Estimates, from a fitted model

# ML-estimated volume per atom [Å³ per atom]
CoGa4H8I2O2, 16.29
RbSb2Y, 34.9
Sr2CaLaMn1.92Hg0.08Ru2O12, 12.13
H6NaO6RbTe, 11.68
GdMgO9RbW2, 14.64
CaFeO8S2, 12.14
Ag2O4Te, 14.01
NiH5C2Cl [Pbca], 10.30